Machine-learning estimates for materials that may not exist

Pr6Zn2Si4HgS20 (space group P2_1); ML-r2SCAN meta-GGA (remark: 4f levels left out); predicted bandgap energy: 2.3 eV
CuHf3S (space group Cmcm); ML-r2SCAN+rVV10; predicted bandgap energy: 0.0 eV
Cu3MgFe8O16 (space group P-4m2); ML-r2SCAN+U; predicted bandgap energy: 1.0 eV
Mg2Tm2O7 (space group R-3); ML-r2SCAN meta-GGA (remark: 4f levels left out); predicted bandgap energy: 4.1 eV
BrF5 (space group P1); ML-r2SCAN meta-GGA; predicted bandgap energy: 4.3 eV
CdSr2F6 (space group I4/mmm); ML-r2SCAN+rVV10; predicted bandgap energy: 5.3 eV
InRhTm (space group P-62m); ML-DFT-LDA (remark: 4f levels left out); predicted bandgap energy: 0.0 eV
NpNaSe2 (space group Imm2); ML-rev-vdW-DF2; predicted bandgap energy: 0.2 eV